Formula, Symmetry, Theory, Cohesive energy [eV/atom]
NaLi6SrMn10Al12, P4mm, ML-r2SCAN, 3.13
Y4HfPd3Sb4, P-43m, ML-r2SCAN+rVV10, 5.22